About these data: all values are estimated by a machine-learned model of the named method and are neither calculated nor measured. Some random noise has been added.

System: a film of Bi(0001) on V-ended V2AlC(0001) (211 MAX structure) with C at a coverage of 2.14 ML at the interface (remark: this method has passed no lab check, and failed one on pairs that react); functional: surrogate r2SCAN+rVV10; film-substrate work of separation (including relaxation, with the impurity remaining on the surface where it is more stable): 0.25 J/m².
The surrogate r2SCAN result for the interfacial segregation energy (energy at the preferred interface site, taking the semiconductor interior as zero) of Pt7Cu on Si(110) with As occupying one Si site at the interface (remark: an idealized interface) is about -0.91 eV.
In the case of the first-neighbour pair formed by the F_i defect and the Au-on-Al substitution in zinc-blende AlAs (remark: all defects neutral), the defect-pair binding energy from surrogate HSE06 is 0.63 eV.
Surrogate HSE06 predicts the interstitial trapping energy for Cl at an interstitial site bound to the Se2V complex in Si (remark: all defects neutral) to be 3.9 eV.
For the Pd(111)/HfO2(101) (tetragonal zirconia structure) interface after the addition of O at an areal density of 4.5 nm^-2 (remark: not checked against measurements), the relaxed separation work at the surrogate r2SCAN level of theory is about 0.7 J/m2.
The predicted relaxed interfacial work of separation for Pb(001) deposited over N at a dose of 1.2e15 cm^-2 on FeSi-type RhSi(110) (remark: this method has passed no lab check, and failed one on pairs that react), using surrogate r2SCAN+rVV10, is 0.5 J/m².
